Estimates only: a machine-learned model predicted what each named method would give, and no value below is a calculation or measurement. Some random noise has been added.

Note that the ML-HSE06 binding energy (separated minus paired, all defects neutral) for substitutional In paired with interstitial Cu at nearest-neighbour distance in Si (Fd-3m) is 1.63 eV.
What does ML-HSE06 give for the pair stabilization energy (energy saved by combining two neutral defects into a neutral complex) of Sc at an interstitial site as a nearest neighbour of a single Mn atom replacing Si in SiGe? about 2.1 eV.
Question: For silicon containing substitutional Br and an interstitial Pt atom as nearest neighbours, what is the binding energy (energy released when two neutral defects form a neutral pair) in ML-HSE06? Answer: 1.83 eV.
If you need the full dissociation energy (cost of separating the cluster into a vacancy and individual dopants, all neutral) for a vacancy whose nearest neighbours include two B and two S in Ge (Fd-3m), ML-HSE06 gives 4.8 eV.
Next is Ge (Fd-3m) containing a single Na interstitial attached to a dopant-vacancy complex of composition TeV, where ML-HSE06 puts the capture energy (drop in energy on adding one neutral interstitial to the neutral cluster) at 1.4 eV.
Next is the nearest-neighbour configuration of substitutional Be on the Si site and an extra C atom between lattice sites in silicon, where ML-HSE06 puts the binding energy (cost of moving the two defects far apart, all species neutral) at about 2.2 eV.
Applied to interstitial Zr bound to a single AlV defect in Si, ML-HSE06 gives the interstitial binding energy (relative to the existing neutral cluster and a distant neutral interstitial, positive if bound) as 2.3 eV.
ML-HSE06 | the C interstitial bound to the vacancy-centred S3V cluster in Ge | interstitial binding energy (relative to the existing neutral cluster and a distant neutral interstitial, positive if bound) | 1.5 eV
Based on ML-HSE06, the interstitial-to-cluster binding energy for an interstitial Hf atom attached to the vacancy-centred S4V cluster in germanium (remark: all defects neutral) is estimated at 2.6 eV.
ML-HSE06 puts the total vacancy-dopant binding energy for the Sn2AsV cluster in germanium (remark: all defects neutral) at 2.5 eV.
Note that the ML-HSE06 total neutral-cluster binding energy for the In2GaV complex in silicon is 5.0 eV.
For substitutional Co on the Si site immediately neighbouring a single S interstitial in Si (Fd-3m) (remark: all defects neutral), the binding energy expected from ML-HSE06 is 1.9 eV.
Our ML-HSE06 estimate of the pair dissociation energy (energy needed to split the neutral pair into isolated neutral defects) for an interstitial Zr atom as a nearest neighbour of vanadium at an interstitial site in SiGe is about 1.39 eV.
In the case of a single Se atom replacing Si and an interstitial Ta atom on neighbouring sites in SiGe, ordered as zinc blende (the real alloy is random), the neutral complex binding energy from ML-HSE06 is about 1.0 eV.
Within the ML-HSE06 approximation, the binding energy (energy released when two neutral defects form a neutral pair) for SiGe, ordered as zinc blende (the real alloy is random) containing an interstitial Cr atom and the N_Si substitutional defect as nearest neighbours takes the value 2.3 eV.
Within ML-HSE06, the pair binding energy for a substitutional C atom next to substitutional Co on the Si site in Si (remark: all defects neutral) comes to 0.5 eV.
